In0.125Ga0.875As0.125P0.875/GaAs on GaAs0.8125Sb0.1875(001) by ML-HSE06 + SOC (remark: this method failed a lab check) → valence band offset of In<sub>0.125</sub>Ga<sub>0.875</sub>As<sub>0.125</sub>P<sub>0.875</sub> with respect to GaAs -0.24 eV
In0.125Ga0.875As0.3125Sb0.6875/GaSb on InP(001) by ML-HSE06 + SOC (remark: this method failed a lab check) → valence band offset of In<sub>0.125</sub>Ga<sub>0.875</sub>As<sub>0.3125</sub>Sb<sub>0.6875</sub> with respect to GaSb -0.21 eV
MgSTe (56.25% Te)/MgS<sub>0.5625</sub>Se<sub>0.1875</sub>Te<sub>0.25</sub> heterostructure on InP(001) by ML-HSE06 + SOC (remark: this method failed a lab check) → valence band offset of MgS<sub>0.4375</sub>Te<sub>0.5625</sub> with respect to MgS<sub>0.5625</sub>Se<sub>0.1875</sub>Te<sub>0.25</sub> 0.48 eV
HgCdS (50% Hg)/AlAsSb (12.5% Sb) heterostructure on Zn<sub>0.5</sub>Cd<sub>0.5</sub>Se(001) by ML-HSE06 + SOC (remark: this method failed a lab check) → valence band offset of Hg<sub>0.5</sub>Cd<sub>0.5</sub>S with respect to AlAs<sub>0.875</sub>Sb<sub>0.125</sub> -0.77 eV
CdS0.1875Se0.8125/AlAs0.1875Sb0.8125 on GaSb(110) by ML-HSE06 + SOC (remark: this method failed a lab check) → valence band offset of CdS<sub>0.1875</sub>Se<sub>0.8125</sub> with respect to AlAs<sub>0.1875</sub>Sb<sub>0.8125</sub> -1.21 eV
Ge/SiGe (53.125% Ge) heterostructure on Si<sub>0.375</sub>Ge<sub>0.625</sub>(001) by ML-HSE06 + SOC (remark: this method failed a lab check) → valence band offset of Ge with respect to Si<sub>0.46875</sub>Ge<sub>0.53125</sub> 0.46 eV
InAs/In<sub>0.25</sub>Al<sub>0.25</sub>Ga<sub>0.5</sub>As<sub>0.5625</sub>Sb<sub>0.4375</sub> heterostructure on In<sub>0.375</sub>Al<sub>0.625</sub>As(001) by ML-HSE06 + SOC (remark: this method failed a lab check) → valence band offset of InAs with respect to In<sub>0.25</sub>Al<sub>0.25</sub>Ga<sub>0.5</sub>As<sub>0.5625</sub>Sb<sub>0.4375</sub> -0.19 eV
GaAsP (62.5% P)/InP heterostructure on GaAs(001) by ML-HSE06 + SOC (remark: this method failed a lab check) → valence band offset of GaAs<sub>0.375</sub>P<sub>0.625</sub> with respect to InP 0.11 eV
InAlN (6.25% In)/AlGaN (18.75% Al) heterostructure on Al<sub>0.35</sub>Ga<sub>0.65</sub>N(0001) by ML-HSE06 + SOC (remark: this method failed a lab check) → valence band offset of In<sub>0.0625</sub>Al<sub>0.9375</sub>N with respect to Al<sub>0.1875</sub>Ga<sub>0.8125</sub>N -0.46 eV
InAs/In<sub>0.5</sub>Al<sub>0.5</sub>As<sub>0.5</sub>Sb<sub>0.5</sub> heterostructure on GaP<sub>0.1875</sub>Sb<sub>0.8125</sub>(001) by ML-HSE06 + SOC (remark: this method failed a lab check) → valence band offset of InAs with respect to In<sub>0.5</sub>Al<sub>0.5</sub>As<sub>0.5</sub>Sb<sub>0.5</sub> -0.18 eV
InAlP (68.75% In)/In<sub>0.875</sub>Ga<sub>0.125</sub>As<sub>0.9375</sub>P<sub>0.0625</sub> heterostructure on Ge(110) by ML-HSE06 + SOC (remark: this method failed a lab check) → valence band offset of In<sub>0.6875</sub>Al<sub>0.3125</sub>P with respect to In<sub>0.875</sub>Ga<sub>0.125</sub>As<sub>0.9375</sub>P<sub>0.0625</sub> -0.84 eV
SiGe (25% Ge)/SiGe (12.5% Ge) heterostructure on Si<sub>0.625</sub>Ge<sub>0.375</sub>(001) by ML-HSE06 + SOC (remark: this method failed a lab check) → valence band offset of Si<sub>0.75</sub>Ge<sub>0.25</sub> with respect to Si<sub>0.875</sub>Ge<sub>0.125</sub> 0.06 eV